Surrogate-model predictions

compound & space group & case & theory & result \\
\hline
4H-SiC & - & substitutional Ga on the Si site next to the Bi_Si substitutional defect & ML-HSE06 & stabilization energy of the pair in Bi_Si(+1) + Ga_Si(-1) → Bi_Si–Ga_Si(0) 0.47 eV \\
monoclinic HfO2 & #14 & defect pair of vanadium in an interstitial position and a carbon substitutional on oxygen & ML-HSE & binding energy (positive if they attract) (Fermi level at mid-gap) 2.45 eV \\